ML-r²SCAN+rVV10 with HSE06 band edges gives Os(0001) on a brookite-structured TiO2(001) substrate an n-type Schottky barrier height of 0.83 eV.